A machine-learned model estimated all of the following values to approximate the stated functional; they are not calculations or measurements. Some random noise has been added.

For the Ta(110)/rock salt-type TiN(001) interface with 2.2e14 Cr atoms per square centimetre (remark: this method has passed no lab check, and failed one on pairs that react), the separation energy per unit area (after relaxation, impurity kept on the side that minimizes the energy) expected from ML-estimated r2SCAN+rVV10 is 3.0 J/m2.
In ML-estimated r2SCAN, the work of separation after relaxation associated with the Bi(0001)/molybdenum disilicide-type MoSi2(110) interface after the addition of 10.5 atoms of Mg per square nanometre (remark: not checked against measurements) is 0.59 J/m2.
ML-estimated r2SCAN+rVV10 puts the interfacial work of separation for Mo-ended Mo2B(001) (CuAl2 structure) covered first with 1.1e15 atoms/cm² of O and then with Y(0001) (remark: this method has passed no lab check, and failed one on pairs that react) at 1.48 J/m².
In the ML-estimated r2SCAN+rVV10 description of the interface between Re(0001) and rutile-type TiO2(101) containing an amount of H equivalent to 1/2 ML (remark: this method failed a lab check: a work of adhesion's change between two substrates), the relaxed work of separation is 1.1 J/m².
We consider Ru(0001) on tugarinovite-type MoO2(100) with 8.5e14 N atoms per square centimetre trapped beneath the film (remark: this method has passed no lab check, and failed one on pairs that react), for which the ML-estimated r2SCAN+rVV10 impurity-modified work of separation is about 2.3 J/m2.
[ML-estimated r2SCAN] The relaxed separation energy per unit area for a film of Nb(110) on TiAl-ended Ti3AlN(111) (antiperovskite structure) with 0.71 ML of B at the interface (remark: not checked against measurements) is about 4.66 J/m².
We report the ML-estimated r2SCAN+rVV10 relaxed separation work for the Sn(100)-on-anti-anatase-type Mo2N(101) interface carrying 7.9e14 O atoms per square centimetre (remark: this method has passed no lab check, and failed one on pairs that react) as 1.3 J/m².
Here the relaxed work of separation (cost per unit area of detaching the film, with the impurity on the more favourable face) for ε-TaN-type TaN(11-20) coated with Mo(110), with B at a dose of 2.6e14 cm^-2 at the boundary (remark: not checked against measurements) is given by ML-estimated r2SCAN as 2.5 J/m2.
